Estimated by a model fitted to DFT

monoclinic HfO2, Cd replacing a Hf atom next to Se replacing an O atom by estimated HSE06 (remark: shallow levels aren't counted) → E(0/-2) − E_VBM 2.47 eV
wurtzite ZnO (P63mc), Cd at a Zn site beside Cd replacing a Zn atom by ML-HSE06 (remark: shallow levels aren't counted) → thermodynamic charge transition level (+1/0) from the valence band 0.42 eV
4H-SiC, Ni_i defect paired with a single Sc atom replacing Si at nearest-neighbour distance by surrogate HSE06 → binding energy with pair and constituents neutral 1.7 eV
α-Al2O3, nearest-neighbor pair of interstitial Li and Ge replacing an Al atom by ML-predicted HSE06 → binding energy, neutral complex from neutral partners 3.67 eV
c-Si, first-neighbour pair formed by an extra Cr atom between lattice sites and interstitial Na by ML-predicted HSE06 → binding energy (positive if they attract) (Cr_i(0) + Na_i(+1) → Cr_i–Na_i(+1)) 0.3 eV
hexagonal GaN, Cd atom occupying a Ga site paired with a N interstitial by estimated HSE06 → binding energy of the -1 complex 0.18 eV
crystalline InGaZnO4, with Ga and Zn ordered in rows, nearest-neighbour configuration of one Cd atom in place of a host Ga atom and Fe at a site normally held by In by ML-estimated HSE06 → binding energy associated with Cd_Ga(0) + Fe_In(0) → Cd_Ga–Fe_In(0) 0.33 eV
β-Ga2O3, silver in place of one gallium atom next to an aluminum atom occupying a gallium site by ML-predicted HSE06 → binding energy (positive if they attract) (Ag_Ga(+1) + Al_Ga(0) → Ag_Ga–Al_Ga(+1)) 0.07 eV